Predictions of a model fitted to DFT for known or invented materials (not simulated directly):

Crystal & Space group & Functional & Estimated bandgap energy [eV] \\
\hline
Au6Al2Rh & No. 12 & ML-DFT (r2SCAN) & 0.00 \\
FeY11F36 & No. 1 & ML-DFT (r2SCAN) & 2.71 \\
CoFO4 & No. 4 & ML-r²SCAN+U & 1.06 \\
Ti4Th4Ge7 & No. 212 & ML-DFT (r2SCAN) & 0.00 \\